According to ML-r2SCAN shifted to the HSE06 gap, BaTiV2O8 (space group Cm) has a direct absorption edge (α = 10 μm⁻¹) of 4.40 eV.